Estimated by a model fitted to DFT

F-43m GaP(100) grown on P6_3/mmc TlInS2(10-10) was studied in estimated r2SCAN+rVV10, where its work of separation equals 0.83 J/m². I4/mmm TiAl3(001) grown on I4/m Nb5Se4(110) was studied in estimated r2SCAN+rVV10, where its work of separation equals 1.97 J/m². Im-3m Nb(110) grown on I-42d CuGaSe2(110) was studied in estimated r2SCAN+rVV10 (remark: this method failed a lab check: work of separation), where its work of separation equals 2.52 J/m². Pm-3m NbIr3(110) on Immm CsS(011) was studied in estimated r2SCAN+rVV10 (remark: this method failed a lab check: work of separation), where its work of separation equals 1.56 J/m². Pm-3m YMg(100) grown on P4/nmm AgLaOS(001) was studied in estimated r2SCAN+rVV10 (remark: this method failed a lab check: work of separation), where its work of separation equals 3.17 J/m². P4_2/mnm IrO2(110) grown on P6_3/mmc Ru(10-10) was studied in estimated r2SCAN+rVV10, where its work of separation equals 3.13 J/m². Within estimated r2SCAN+rVV10, Pm-3n Nb3Au(100) grown on Fd-3m Bi2Ru2O7(111) is found to have a work of separation of 4.19 J/m². Im-3m Na(110) grown on Fm-3m LaMg3(110) was studied in estimated r2SCAN+rVV10, where its work of separation equals 0.8 J/m². Within estimated r2SCAN+rVV10, Fd-3m Co3O4(100) grown on P4_2/nmc HfO2(001) is found to have a work of separation of 1.82 J/m². Within estimated r2SCAN+rVV10, Cmcm ScGe2(010) grown on I4_1/a SrMoO4(001) (remark: this method failed a lab check: work of separation) is found to have a work of separation of 1.48 J/m². Within estimated r2SCAN+rVV10, a film of Au(111) on Zr-terminated Zr2SnC(0001) (remark: this method has passed no lab check, and failed one on pairs that react) is found to have a work of separation of 3.92 J/m². Fd-3m YRh2(110) grown on Pm-3m PdCu3(100) was studied in estimated r2SCAN+rVV10, where its work of separation equals 3.25 J/m². a film of Mg(0001) on LaInO3(100) was studied in estimated r2SCAN+rVV10 (remark: this method failed a lab check: a work of adhesion's change between two substrates), where its work of separation equals 1.85 J/m². Pm-3m Ca3SnO(100) grown on Fm-3m LaP(100) was studied in estimated r2SCAN+rVV10, where its work of separation equals 0.91 J/m². Within estimated r2SCAN+rVV10, Cmcm SrSn(111) grown on P6_3/mmc InGaO3(10-10) (remark: this method failed a lab check: work of separation) is found to have a work of separation of 1.31 J/m². Within estimated r2SCAN+rVV10, C2/c SrAl4O7(001) grown on Fm-3m SnTe(110) is found to have a work of separation of 0.96 J/m².